Machine-learning estimates, not calculations

PbTi3O7 (100) [P2_1/m] covered by ZrSe3 (001) [P2_1/m] by surrogate r2SCAN+rVV10 → work of separation per unit area 0.29 J/m²
TiGe2 (111) [Fddd] covered by Nb3Si2 (100) [P4/mbm] by surrogate r2SCAN+rVV10 → work of separation per unit area 3.3 J/m²
ZrO2 (001) [P4_2/nmc] covered by BaBr2 (100) [Pnma] by surrogate r2SCAN+rVV10 → work of separation per unit area 0.55 J/m²
CaTi2O4 (021) [Cmcm] covered by NbN (10-11) [P-6m2] by surrogate r2SCAN+rVV10 → work of separation per unit area 3.66 J/m²
BaSi2O5 (100) [Pnma] covered by Ti2InN (0001) [P6_3/mmc] by surrogate r2SCAN+rVV10 (remark: this method failed a lab check: work of separation) → work of separation per unit area 0.38 J/m²
CsGeI3 (11-20) [R3m] covered by PdCoO2 (01-15) [R-3m] by surrogate r2SCAN+rVV10 (remark: this method failed a lab check: work of separation) → work of separation per unit area 0.95 J/m²
Cmcm YSi(001) on Im-3m Nb(110) by surrogate r2SCAN+rVV10 → work of separation per unit area 2.81 J/m²
MnGa (001) [P4/mmm] covered by Y3Ge4 (001) [Cmcm] by surrogate r2SCAN+rVV10 → work of separation per unit area 2.59 J/m²
I4/mcm Zr2Ni(211) on Fm-3m Co(111) by surrogate r2SCAN+rVV10 → work of separation per unit area 4.23 J/m²
CdTe (100) [F-43m] covered by MnPt (001) [P4/mmm] by surrogate r2SCAN+rVV10 (remark: this method failed a lab check: work of separation) → work of separation per unit area 1.34 J/m²
Os (0001)/ZrO2 (111) (baddeleyite type) stack by surrogate r2SCAN+rVV10 (remark: this method failed a lab check: a work of adhesion's change between two substrates) → interface separation energy 1.56 J/m²
NaHoS2 (0001) [R-3m] covered by Cr (110) [Im-3m] by surrogate r2SCAN+rVV10 (remark: this method failed a lab check: work of separation) → work of separation per unit area 1.16 J/m²
B2O3 (01-11) [P3_121] covered by Ta (110) [Im-3m] by surrogate r2SCAN+rVV10 (remark: this method failed a lab check: work of separation) → work of separation per unit area 1.01 J/m²
BaSb2O6 (11-20) [P-31m] covered by K2PtS2 (011) [Immm] by surrogate r2SCAN+rVV10 → work of separation per unit area 0.65 J/m²
HfGeO4 (001) [I4_1/a] covered by Ge (110) [Fd-3m] by surrogate r2SCAN+rVV10 → work of separation per unit area 0.53 J/m²
Cu3Ge (100) [Pmmn] covered by Li (110) [Im-3m] by surrogate r2SCAN+rVV10 → work of separation per unit area 1.91 J/m²